ML estimates for materials that may not exist (not first-principles results):

compound; space group; case; theory; valence band maximum below the vacuum level [eV]
CdIn2P4Si(0 1 0) slab; Pc, monoclinic; -; ML-r²SCAN+rVV10; 5.47
nitrate of soda (NaNO3); R-3c, rhombohedral; (10-14)-oriented surface; ML-r2SCAN; 6.71
AsFGeHg(1 0 1) slab; P2_1/m, monoclinic; -; ML-r2SCAN; 5.29
zinc vanadium oxide Zn3V2O6; P-1, triclinic; (0 1 1)-oriented surface; ML-r2SCAN; 4.30
CsKI2; C2/c; (010) surface; ML-r2SCAN; 5.63
scandium orthoborate (ScBO3); Cmcm, orthorhombic; (0 2 1)-oriented surface; ML-r2SCAN; 7.23
GdSb3Te6(1 0 -1) slab; P2_1/m, monoclinic; -; ML-r²SCAN+rVV10; 4.75
iron sesquioxide (Fe2O3); Pbcn, orthorhombic; (1 1 1)-oriented surface; ML-r2SCAN; 6.13
As4Te2S4; I41/amd; (100) surface; ML-r²SCAN+rVV10; 5.25
potassium gallium antimonide K3GaSb2; Ibam, orthorhombic; (1 2 1)-oriented surface; ML-r²SCAN+rVV10; 2.75
strontium tantalum cadmium oxide Sr3Ta4Cd3O16; P-6m2, hexagonal; (0001)-oriented surface; ML-r²SCAN+U; 5.73
Al9In6MnO32Zn8(2 0 -1) slab; C2/m, monoclinic; -; ML-r2SCAN; 5.10
Ba6S9Se4Si2Sr3(2 -2 1) slab; P-1, triclinic; -; ML-r²SCAN+rVV10; 4.31
calcium zinc tungsten nitride CaZn2WN4; Pbca, orthorhombic; (0 1 0)-oriented surface; ML-r²SCAN+rVV10; 4.69
LiLu2NbCu2S7; I-4; (001) surface; ML-r2SCAN; 5.74
cobalt manganese chromium oxide CoMnCr4O8; Ama2, orthorhombic; (1 2 0)-oriented surface; ML-r²SCAN+rVV10; 4.41
Be2GeSiN4; Pmn21; (010) surface; ML-r2SCAN; 6.43
FrRb3Mg3CoCl12; R-3; (01-15) surface; ML-r²SCAN+rVV10; 6.12
FrAl11O16F2; R-3m; (0001) surface; ML-r2SCAN; 6.28
O11Si2V6(0001) slab; P-3m1, trigonal; -; ML-r2SCAN; 4.03
zinc germanium diarsenide (ZnGeAs2); P-4m2, tetragonal; (1 1 2)-oriented surface; ML-r²SCAN+rVV10; 5.08
K3AuRu2O8; C2/c; (010) surface; ML-r2SCAN; 4.16
F3O3P3(10-11) slab; R-3, rhombohedral; -; ML-r²SCAN+rVV10; 6.89
Zn2AlPSe2; Cmc21; (110) surface; ML-r²SCAN+rVV10; 6.00